# Estimates from a network trained on simulations (not first-principles results)

Q: What does ML-r²SCAN give for YMn₆Ge₆ (P2/m, #10)?
A: The formation energy is -0.27 eV per atom.

Task: estimate the ML-HSE06 result for Rb₃Ce₃ZrS₈ (R-3m, #166).
Answer: electronic permittivity 4.20

Q: What does ML-r2SCAN+rVV10 with HSE06 band edges give for the Re(0001)–1L-SnO interface (remark: this method failed a lab check)?
A: The electron barrier is 1.59 eV.

Q: What does ML-r²SCAN give for YAu₂Al (P6₃/mmc, #194)?
A: The shear modulus is 45.0 GPa.